Properties predicted by machine learning for known or invented materials.

ML-HSE06 gives CaSrBaP2 (Cmc2_1) a formation energy of -1.20 eV per atom.
ML-r2SCAN predicts that Al8TaHf3 (R3m) has a formation energy of -0.43 eV per atom.
ML-rev-vdW-DF2 predicts that Ni9ErLi5AsP7 (Cc) has a formation energy of -0.75 eV per atom.
ML-r2SCAN+rVV10 gives C26H10F2N4Se2 (P-1) a formation energy of 0.07 eV per atom.
ML-r2SCAN gives Zn5O3 (P4/nmm) a formation energy of -1.08 eV per atom.
ML-r2SCAN+rVV10 gives NiIrTaTe2 (Pnma) a formation energy of -0.36 eV per atom.
ML-r2SCAN+rVV10 predicts that Ba2NiAl2 (C2/m) has a formation energy of -0.20 eV per atom.
ML-r2SCAN+rVV10 predicts that CrAlAg2S4 (R3) has a formation energy of -0.74 eV per atom.
ML-rev-vdW-DF2 predicts that BaCu26Ge3As7 (P-1) has a formation energy of -0.08 eV per atom.
ML-r2SCAN+U gives HfMn2SeO9 (P4bm) a formation energy of -1.88 eV per atom.
ML-r2SCAN0 gives Zn16TeIr7O4F37 (Cmcm) a formation energy of -2.13 eV per atom.
ML-r2SCAN gives TiTaVIr (Pmmm) a formation energy of -0.55 eV per atom.
ML-r2SCAN gives Mg5Hf2S11 (P-1) a formation energy of -1.43 eV per atom.
ML-r2SCAN predicts that AlBe2TiMg2N5 (P2/c) has a formation energy of -1.32 eV per atom.
ML-r2SCAN predicts that PtH (P-1) has a formation energy of 0.03 eV per atom.
ML-r2SCAN predicts that Y3PtGa2 (P4/mmm) has a formation energy of -0.85 eV per atom.
ML-r2SCAN predicts that Ca13Ag5SbIr42Rh7 (C2/m) has a formation energy of -0.31 eV per atom.
ML-r2SCAN gives AgScGeO3 (Pnma) a formation energy of -2.09 eV per atom.
ML-r2SCAN gives Y13SiB3S9 (Imm2) a formation energy of -1.78 eV per atom.
ML-r2SCAN gives Au3PdCa4 (R-3m) a formation energy of -0.77 eV per atom.
ML-r2SCAN+rVV10 predicts that CdSrLi2S2 (P-3m1) has a formation energy of -1.42 eV per atom.
ML-r2SCAN+rVV10 predicts that PtY2Te (R-3m) has a formation energy of -1.40 eV per atom.
ML-r2SCAN gives Pd3Ga9Zn4Y14 (Pmm2) a formation energy of -0.69 eV per atom.
ML-r2SCAN gives IrMg2Si2 (C2/m) a formation energy of -0.49 eV per atom.